ML-r2SCAN gives the (11-20) facet of La-Mn-Co compound LaMnCo4 in P6_3mc, no. 186 a surface energy σ of 1.49 J m-2.